Neural-network predictions for real and hypothetical materials (not calculations):

- Ba3SiSe5 (space group I4/mcm, tetragonal): ML-r²SCAN average lattice thermal conductivity κ_L at room temperature without isotope scattering (Boltzmann transport equation, r2SCAN) 0.6 W m⁻¹ K⁻¹
- Fm-3m HfB12(111) on I-42d CuAlS2(101): ML-r²SCAN+rVV10 (remark: this method failed a lab check) ideal work of separation 1.7 J/m2
- a-Ge0.48Te0.28Sb0.24: ML-r²SCAN+rVV10 (remark: a learned potential made the glass) mass per unit volume 5.6 g/cm3
- SrAg2TiS4 (space group I-42m): ML-HSE06 estimated bandgap energy 1.5 eV
- AlAs/In0.3125Ga0.6875As0.6875P0.3125 on GaAs(001): ML-HSE06+SOC (remark: this method failed a lab check) band offset VBM(AlAs) − VBM(In0.3125Ga0.6875As0.6875P0.3125) -0.5 eV
- YGaGeTe (space group P-3m1, trigonal): ML-r²SCAN electrical resistivity at 300 K 126 uOhm cm
- Mn3Al6Ni5Ge3 (space group Pmn21): ML-r²SCAN bulk modulus B_0 123 GPa
- Nb (columbium), dilute limit of Pd doping: ML-r²SCAN solution energy relative to the elemental solute -0.9 eV
- chalcopyrite copper indium telluride (001) covered by tetragonal Ba4As2O (101): ML-r²SCAN+rVV10 with HSE06 band edges band offset VBM(Ba4As2O) − VBM(CuInTe2) -0.1 eV
- Cs6V3Te6Mo2Se5S3 (space group P21/c, monoclinic), point defect Vac_V: ML-r²SCAN+rVV10 with HSE06 band edges (remark: further charges may be stable) (1-/0) level relative to the valence band maximum 0.8 eV
- VCr2SiB5 (space group Pmm2, orthorhombic), (111) surface plane: ML-r²SCAN+rVV10 E_vac − E_F 4.8 eV
- Mg3BeSiS6 (space group Imma, orthorhombic): ML-r²SCAN+rVV10, without spin-orbit coupling, over all directions effective mass of electrons 0.4 m_e
- AlTc9Mo3N8 (space group P-62c, hexagonal), (10-10) surface plane: ML-r²SCAN E_vac − E_F 4.8 eV
- Ac3CaTe2 (space group I4/mmm, tetragonal), (001) surface plane: ML-r²SCAN+rVV10 E_vac − E_F 2.5 eV
- FeW7 (space group Im-3m, cubic), (110) surface plane: an ML model of the study of adsorption in HSE06+D4 (starting from r²SCAN's structures) ΔE_ads(CO) at the HSE06-D4 level -2.5 eV
- a-Ca0.65Al0.22Hf0.13O1.24: ML-r²SCAN with HSE06's shift (remark: a learned potential made the glass; this method failed a lab check) estimated E_g (Tauc) 5.1 eV
- NaTa0.25Nb0.75O3/LaAl0.5Sc0.5O3 on KNbO3(001): an ML model of a dielectric-dependent hybrid+SOC (remark: this method failed a lab check) band offset VBM(NaTa0.25Nb0.75O3) − VBM(LaAl0.5Sc0.5O3) 0.2 eV
- amorphous Sb26Ge10Te64: ML-r²SCAN+rVV10 (remark: a learned potential made the glass) Young modulus 21 GPa
- Ccce AuSn4(001) on P63/mmc Cr2AlC(0001): ML-r²SCAN+rVV10 (remark: this method failed a lab check) ideal work of separation 3.2 J/m2
- In2AlSb3 (space group I-4m2), Sn on In's site: ML-r²SCAN+rVV10 with HSE06 band edges (remark: further charges may be stable) (0/1+) level relative to the valence band maximum 0.9 eV
- Cu(001) on CaTiO3(100) (orthorhombic perovskite structure): ML-r²SCAN+rVV10 with HSE06 band edges electron barrier height 0.2 eV
- Ti0.77W0.15Ba0.08 metallic glass: ML-r²SCAN (remark: a learned potential made the glass) mass per unit volume 6.4 g/cm3
- LaZnRh (space group P63/mmc): ML-r²SCAN ħω_p 3.7 eV
- Rb3SeS2 (space group P-62m, hexagonal): ML-r²SCAN+rVV10 effective mass of electrons 0.4 m_e
- BL Ag2WS4: ML-r²SCAN+rVV10 (remark: this method failed a lab check) W_sep 0.23 J/m2
- amorphous La0.8Hf0.2O1.37N0.15 on GaN: ML-r²SCAN with hybrid band edges (remark: a learned potential made the glass; this method failed a lab check) band offset CBM(La0.8Hf0.2O1.37N0.15) − CBM(GaN) 1.5 eV
- monoclinic PbTi3O7 (100) covered by orthorhombic barium titanate (010): ML-r²SCAN+rVV10 with HSE06 band edges band offset VBM(BaTiO3) − VBM(PbTi3O7) -0.9 eV
- β-(Al0.625Ga0.375)2O3–β-(Al0.375Ga0.625)2O3 heterointerface, pseudomorphic on β-Ga2O3(−201): an ML model of a dielectric-dependent hybrid+SOC (remark: this method failed a lab check) band offset VBM(β-Al1.25Ga0.75O3) − VBM(β-Al0.75Ga1.25O3) -0.2 eV
- Ba2GeO3F2 (space group Pnma, orthorhombic): ML-r²SCAN hole effective mass 5 m_e
- DyIr2Ga2 (space group P4/nmm, tetragonal), (201) surface plane: ML-r²SCAN E_surf 1.6 J/m2
- BiTeAsS2 (space group P1, triclinic): ML-r²SCAN+rVV10 bulk modulus B_0 23 GPa
- Cs2GeS4 (space group C2/m), neutral S vacancy, S-rich: ML-r²SCAN+rVV10 formation enthalpy 0.7 eV